These calculated values have been blurred a little, so none is exact

monoclinic hafnium oxide (P2₁/c, no. 14), Sr-on-Hf substitution complexed with a La-on-Hf substitution / approximate HSE (remark: the host may rearrange around La_Hf–Sr_Hf(0); the host may rearrange around La_Hf(+2); the host may rearrange around Sr_Hf(+2)) / pairing energy for Fermi level at the host's own trapped hole's level (positive means attraction): -0.59 eV